ML-DFT-PBEsol predicts that the Y3Te4 (211) surface (I-43d, cubic) has a surface energy per unit area of 0.53 J m⁻².